Estimated by a model fitted to DFT

4H-SiC, Fe on Si's site next to Mg on C's site by ML-HSE06 (remark: shallow levels aren't counted) => E(0/-1) − E_VBM 1.52 eV